Within ML-r2SCAN, the (210) Fe3In surface [No. 223] is found to have a work function of 4.2 eV.
Within ML-r2SCAN, the (110) ZrB8 surface [No. 139] is found to have a work function of 4.3 eV.
Within ML-r2SCAN, the (111) U3Zr2C5 surface [No. 12] is found to have a work function of 2.7 eV.
Within ML-r2SCAN, the (310) Nb4Ge3 surface [No. 140] is found to have a work function of 4.1 eV.
Within ML-r²SCAN+rVV10, the (10-17) HgGa2Te surface [No. 166] is found to have a work function of 4.3 eV.
Within ML-r2SCAN, the (2-1-13) Mn3GeSi5 surface [No. 149] is found to have a work function of 4.5 eV.
A (100)-oriented surface of uranium sesquinitride (U2N3) [No. 127] was studied in ML-r2SCAN, where its work function equals 3.0 eV.
the (001) Y4Te5 surface [No. 12] was studied in ML-r2SCAN, where its work function equals 3.7 eV.
the (100) Sc3Al6Co4Ru3 surface [No. 47] was studied in ML-r2SCAN, where its work function equals 4.2 eV.
Within ML-r2SCAN, the (10-11) surface of Fe2Al3 [R-3m] is found to have a work function of 4.2 eV.
The (01-11) surface of Al5BN4 [P3m1] was studied in ML-r2SCAN, where its work function equals 3.6 eV.
Within ML-r2SCAN, the (102) RuRh2 surface [No. 139] is found to have a work function of 4.9 eV.
Within ML-r2SCAN, the (100) surface of Sc12MgCo6 [Im-3] is found to have a work function of 3.1 eV.
Within ML-PBEsol, the (100) Cs2Ge surface [No. 15] is found to have a work function of 1.7 eV.
Within ML-r2SCAN, the (11-20) PrMnN3 surface [No. 167] is found to have a work function of 4.6 eV.
Within ML-PBEsol, the (11-20) Bi6O surface [No. 162] is found to have a work function of 4.0 eV.